At the ML-r²SCAN+rVV10 with HSE06 band edges level, the O_P defect in hexagonal SrCaP2 [P-62m, no. 189] (remark: further charges may be stable) shows a transition level above valence band (+1/0) of 0.11 eV.
At the ML-DD-RSH-CAM level, the Va_O defect in 1T-Li2NiO2 (remark: further charges may be stable) shows a transition level above valence band (+1/0) of 3.58 eV.
According to ML-r²SCAN with HSE06 band edges, the Li_i defect in monoclinic BaW2TeO9 [P21, no. 4] (remark: further charges may be stable) has a transition level above valence band (+1/0) of 3.71 eV.
According to ML-hybrid DFT (HSE06), the Va_P defect in monoclinic Cd2Sn2AsP3 [C2, no. 5] (remark: further charges may be stable) has a transition level above valence band (+1/0) of 0.62 eV.
At the ML-DD-RSH-CAM level, Si on Mg's site in MgSiAs2 [I-42d] (remark: further charges may be stable) shows a transition level above valence band (+1/0) of 1.39 eV.
According to ML-r²SCAN+rVV10 with HSE06 band edges, the Si_Ga defect in monoclinic Ba2GaGeN [P21/m, no. 11] (remark: further charges may be stable) has a transition level above valence band (+1/0) of 0.34 eV.
According to ML-r²SCAN with HSE06 band edges, the Cu_Mg defect in tetragonal MgHgZn2S4 [I-42m, no. 121] (remark: further charges may be stable) has a transition level above valence band (+1/0) of 0.40 eV.
According to ML-hybrid DFT (HSE06), the Cr_Mg defect in orthorhombic YMgAlSe4 [Imma, no. 74] (remark: further charges may be stable) has a transition level above valence band (+1/0) of 0.65 eV.
At the ML-hybrid DFT (HSE06) level, O vacancy in AsMo2SbO9 [C2/c] (remark: further charges may be stable) shows a transition level above valence band (+1/0) of 3.04 eV.
At the ML-hybrid DFT (HSE06) level, S vacancy in Sr5TeS4 [C2/m] (remark: further charges may be stable) shows a transition level above valence band (+1/0) of 2.29 eV.
According to ML-r²SCAN+rVV10 with HSE06 band edges, the Te_Cd defect in tetragonal Mg3CdTe4 [P-4m2, no. 115] (remark: further charges may be stable) has a transition level above valence band (+1/0) of 0.71 eV.
According to ML-r²SCAN with HSE06 band edges, Cr on P's site in LaP2O6(IO3) [Pbcm] (remark: further charges may be stable) has a transition level above valence band (+1/0) of 1.60 eV.
According to ML-r²SCAN with HSE06 band edges, the Va_F defect in topaz (Al2SiO4F2) (remark: further charges may be stable) has a transition level above valence band (+1/0) of 6.03 eV.
At the ML-r²SCAN with HSE06 band edges level, the Va_N defect in rhombohedral MgB9N [R-3m, no. 166] (remark: further charges may be stable) shows a transition level above valence band (+1/0) of 2.08 eV.
At the ML-r²SCAN+rVV10 with HSE06 band edges level, interstitial H in MgHgMn2Se4 [I-42m] (remark: further charges may be stable) shows a transition level above valence band (+1/0) of 1.62 eV.
According to ML-hybrid DFT (HSE06), the Nb_Zr defect in orthorhombic Ca23Zr4VO32 [Cmmm, no. 65] (remark: further charges may be stable) has a transition level above valence band (+1/0) of 2.14 eV.
At the ML-r²SCAN with HSE06 band edges level, the O_i defect in trigonal Ba7SrCa4O12 [P-3, no. 147] (remark: further charges may be stable) shows a transition level above valence band (+1/0) of 0.31 eV.
At the ML-r²SCAN+rVV10 with HSE06 band edges level, the Va_O defect in orthorhombic CaGa2O4 [P212121, no. 19] (remark: further charges may be stable) shows a transition level above valence band (+1/0) of 2.87 eV.
At the ML-r²SCAN with HSE06 band edges level, the Va_O defect in orthorhombic CdLa2O4 [Pnma, no. 62] (remark: further charges may be stable) shows a transition level above valence band (+1/0) of 3.04 eV.
According to ML-hybrid DFT (HSE06), Zr on Sc's site in Sc2O3 [C2/m] (remark: further charges may be stable) has a transition level above valence band (+1/0) of 4.80 eV.
According to ML-r²SCAN+rVV10 with HSE06 band edges, the Si_i defect in tetragonal In2SiSe [I-42d, no. 122] (remark: further charges may be stable) has a transition level above valence band (+1/0) of 0.82 eV.
At the ML-r²SCAN with HSE06 band edges level, the Cu_i defect in trigonal Cu3AsO4 [P-3m1, no. 164] (remark: further charges may be stable) shows a transition level above valence band (+1/0) of 1.22 eV.
At the ML-r²SCAN+rVV10 with HSE06 band edges level, the La_Rb defect in tetragonal CsRb2TeF [P4/mmm, no. 123] (remark: further charges may be stable) shows a transition level above valence band (+1/0) of 2.68 eV.
At the ML-r²SCAN+rVV10 with HSE06 band edges level, substitutional Er on the Pd site in Ra₄Sr₂ZnPd₂O₉ [R3̄m] (remark: further charges may be stable; 4f levels left out) shows a transition level above valence band (+1/0) of 2.25 eV.
According to ML-r²SCAN+rVV10 with HSE06 band edges, Sb on Sn's site in Cd2SnSiAs4 [I-4] (remark: further charges may be stable) has a transition level above valence band (+1/0) of 0.89 eV.
At the ML-hybrid DFT (HSE06) level, the Er_Mg defect in beta-NaFeO2-type MgSnN2 (remark: further charges may be stable; 4f levels left out) shows a transition level above valence band (+1/0) of 2.27 eV.
At the ML-hybrid DFT (HSE06) level, the Li_i defect in orthorhombic Ta3N5 (remark: further charges may be stable) shows a transition level above valence band (+1/0) of 2.28 eV.
According to ML-r²SCAN+rVV10 with HSE06 band edges, Cr on Cd's site in Cd4Te3Se [P-43m] (remark: further charges may be stable) has a transition level above valence band (+1/0) of 0.33 eV.
According to ML-hybrid DFT (HSE06), the Va_O defect in tetragonal Li2CaMgO4 [I-42m, no. 121] (remark: further charges may be stable) has a transition level above valence band (+1/0) of 0.93 eV.
At the ML-hybrid DFT (HSE06) level, the N_O defect in orthorhombic CaGeO3 [Pnma, no. 62] (remark: further charges may be stable) shows a transition level above valence band (+1/0) of 1.33 eV.
According to ML-r²SCAN with HSE06 band edges, the Mg_Ca defect in tetragonal Ba2CaWO6 [I4/m, no. 87] (remark: further charges may be stable) has a transition level above valence band (+1/0) of 0.85 eV.
According to ML-r²SCAN with HSE06 band edges, Ni on Al's site in Al2S3 [P61] (remark: further charges may be stable) has a transition level above valence band (+1/0) of 0.27 eV.